Calculated results with some random noise added

Al2O3 (C2/m), Zr_Al + V_Al complex in charge state -2, θ-phase | approximate r2SCAN | energy barrier for diffusion (excluding formation) (along [0 1 0]) 2.81 eV
rutile SnO2, interstitial Ru atoms, q = +3, unpaired electrons: 1 | approximate HSE06 (remark: r2SCAN's barrier changed by -0.32 eV from the smaller supercell to the larger, so it may not be converged in the cell's size; If the spin changes on the way, to 3 unpaired electrons, the barrier in r2SCAN could be as low as 1.95 eV; If the spin changes on the way, to 3 unpaired electrons, the barrier in HSE06 could be as low as 2.03 eV) | migration barrier (along [1 -1 0]) 2.87 eV
tetragonal SrTiO3, Sn_int with charge +4 | approximate r2SCAN | diffusion barrier (in all three dimensions) 1.56 eV
ZrO2, vacancy-mediated Sc_Zr (V_Zr partner) in the -5 charge state, monoclinic | approximate HSE06 (remark: The guest and the vacancy have formal charges of one sign, so they may repel, and be kept together only by the definition) | rate-limiting migration barrier (along [0 0 1]) 2.17 eV
InP, Pt atom at an interstitial site with charge +1, zinc-blende, unpaired electrons: 1 | approximate r2SCAN | activation energy for migration (in all three dimensions) 1.32 eV
WS2 (P63/mmc), +1 state of interstitial Al, bulk 2H | approximate HSE06 (remark: r2SCAN's barrier changed by -0.12 eV from the smaller supercell to the larger, so it may not be converged in the cell's size) | migration energy (within the (0 0 1) plane) 1.62 eV
SiC, Ge_Si bound to a nearest-neighbour Si vacancy with charge 0, 4H, unpaired electrons: 2 | approximate r2SCAN | migration enthalpy (at least along [2 1 0]) 4.29 eV
Cu, B(i), fcc | approximate r2SCAN | migration barrier (in all three dimensions) 0.6 eV
SiGe, ordered as zinc blende (the real alloy is random), F_i^-1 | approximate HSE06 | energy barrier for diffusion (excluding formation) (in all three dimensions) 0.2 eV
HfO2 (P21/c), interstitially diffusing P in charge state +5, monoclinic | approximate HSE06 | hopping barrier for long-range diffusion (within the (1 0 0) plane) 2.47 eV
zinc-blende GaP, S atom at an interstitial site carrying total charge 0 | approximate r2SCAN | long-range migration barrier (in all three dimensions) 0.78 eV
YOF, Ga interstitial in charge state +1, rhombohedral | approximate r2SCAN | activation energy for migration (within the (0 0 1) plane) 1.4 eV